Values estimated by a neural network for known or invented materials (not first-principles results).

ML-DFT-r2SCAN run on Ag4Bi2O5 (Pnna) finished: mean lattice thermal conductivity with one isotope of each element at 300 K by the Boltzmann equation in r2SCAN = 0.89 W/(m K)
ML-DFT-r2SCAN run on PIr3S6 (P-1, No. 2), temperature: 300 finished: mean lattice thermal conductivity with one isotope of each element at 300 K by the Boltzmann equation in r2SCAN = 20.6 W/(m K)
ML-r2SCAN+rVV10 run on Mg2SnGeAs4 (I-4, No. 82), at a temperature of 300 K finished: isotopically pure lattice thermal conductivity = 13.3 W/(m K)
ML-DFT-r2SCAN run on rock-salt sodium hydride, at a temperature of 300 K finished: isotopically pure lattice thermal conductivity = 15.4 W/(m K)
ML-r2SCAN+U run on BaMo4O8(PO4)2 (I-42m, No. 121), at a temperature of 300 K finished: isotopically pure lattice thermal conductivity = 2.44 W/(m K)
ML-r2SCAN+rVV10 run on C7H7KO6S (R-3m), at 300 K finished: isotopically pure lattice thermal conductivity = 1.23 W/(m K)
ML-DFT-r2SCAN run on CdMgO2 (cadmium magnesium oxide) (Pna2_1, No. 33), at a temperature of 300 K finished: isotopically pure lattice thermal conductivity = 11.1 W/(m K)
ML-DFT-r2SCAN run on NaThSbO (P4/nmm), temperature: 300 finished: mean lattice thermal conductivity with one isotope of each element at 300 K by the Boltzmann equation in r2SCAN = 3.9 W/(m K)
ML-DFT-r2SCAN run on SrGa2N2 (R-3m), at 300 K finished: isotopically pure lattice thermal conductivity = 16.7 W/(m K)
ML-r2SCAN+rVV10 run on vanadium tetrasulfide (C2/c, No. 15), at a temperature of 300 K finished: isotopically pure lattice thermal conductivity = 7.0 W/(m K)
ML-DFT-r2SCAN run on Sr5Sb4 (strontium antimonide) (Cmce, No. 64) finished: mean lattice thermal conductivity with one isotope of each element at 300 K by the Boltzmann equation in r2SCAN = 1.13 W/(m K)
ML-DFT-r2SCAN run on CaHfScInO6 (R3, No. 146), at a temperature of 300 K finished: isotopically pure lattice thermal conductivity = 7.7 W/(m K)
ML-r2SCAN+rVV10 run on chromium sulfide bromide (Pmmn, No. 59), at a temperature of 300 K finished: isotopically pure lattice thermal conductivity = 12.4 W/(m K)
ML-DFT-r2SCAN run on AgZnBiSe3 (silver zinc bismuth selenide) (Cm, No. 8) finished: mean lattice thermal conductivity with one isotope of each element at 300 K by the Boltzmann equation in r2SCAN = 0.74 W/(m K)
ML-r2SCAN+rVV10 run on Na2HgGeS4 (P-1, No. 2), at a temperature of 300 K finished: isotopically pure lattice thermal conductivity = 0.59 W/(m K)
ML-DFT-r2SCAN run on Cu2SiO3 (Cmc21) finished: mean lattice thermal conductivity with one isotope of each element at 300 K by the Boltzmann equation in r2SCAN = 3.3 W/(m K)
ML-DFT-r2SCAN run on Rb8NaNbIr2O11 (P6_3/mmc, No. 194), at a temperature of 300 K finished: isotopically pure lattice thermal conductivity = 1.22 W/(m K)
ML-r2SCAN+rVV10 run on Ba12Sc4As9P3 (Cc, No. 9), at a temperature of 300 K finished: isotopically pure lattice thermal conductivity = 0.77 W/(m K)
ML-DFT-r2SCAN run on Ag2ZnGeS4 (Pc, No. 7), at a temperature of 300 K finished: isotopically pure lattice thermal conductivity = 0.64 W/(m K)
ML-r2SCAN+rVV10 run on Rb2KInCl6 (rubidium potassium indium chloride) (P-3m1, No. 164), at a temperature of 300 K finished: isotopically pure lattice thermal conductivity = 0.43 W/(m K)
ML-r2SCAN+rVV10 run on Ca3Te2S (P-3m1, No. 164), at a temperature of 300 K finished: isotopically pure lattice thermal conductivity = 5.1 W/(m K)
ML-DFT-r2SCAN run on LaBiO2Se (I4mm, No. 107), at a temperature of 300 K finished: isotopically pure lattice thermal conductivity = 2.39 W/(m K)
ML-r2SCAN+rVV10 run on Mg2Mn2TeS3 (C2) finished: mean lattice thermal conductivity with one isotope of each element at 300 K by the Boltzmann equation in r2SCAN = 7.6 W/(m K)
ML-r2SCAN+rVV10 run on Rb4NaZn3InSnP6 (P-1, No. 2) finished: mean lattice thermal conductivity with one isotope of each element at 300 K by the Boltzmann equation in r2SCAN = 0.99 W/(m K)
ML-DFT-r2SCAN run on Y4Mg9Ge3N14 (P-42_1m, No. 113), at a temperature of 300 K finished: isotopically pure lattice thermal conductivity = 3.8 W/(m K)
ML-r2SCAN+rVV10 run on MgSc3In3GaCuSe12 (P-1) finished: mean lattice thermal conductivity with one isotope of each element at 300 K by the Boltzmann equation in r2SCAN = 1.72 W/(m K)
ML-r2SCAN+U run on Be3Mn4Ge3O12Se (P-1, No. 2), at a temperature of 300 K finished: isotopically pure lattice thermal conductivity = 6.8 W/(m K)
ML-r2SCAN+rVV10 run on Hf7In2Ag28Se31 (hafnium indium silver selenide) (Pmmm, No. 47), at a temperature of 300 K finished: isotopically pure lattice thermal conductivity = 0.35 W/(m K)
ML-DFT-r2SCAN run on Ta3NbCdHg3O14 (C2), at 300 K finished: isotopically pure lattice thermal conductivity = 1.75 W/(m K)
ML-DFT-r2SCAN run on Y2Be7Cd7Se17 (yttrium beryllium cadmium selenide) (Pna2_1, No. 33), temperature: 300 finished: mean lattice thermal conductivity with one isotope of each element at 300 K by the Boltzmann equation in r2SCAN = 2.18 W/(m K)
ML-DFT-r2SCAN run on ZnF2 (Pnma) finished: mean lattice thermal conductivity with one isotope of each element at 300 K by the Boltzmann equation in r2SCAN = 3.6 W/(m K)
ML-DFT-r2SCAN run on Be2In2Sb2TeS7 (R-3) finished: mean lattice thermal conductivity with one isotope of each element at 300 K by the Boltzmann equation in r2SCAN = 1.60 W/(m K)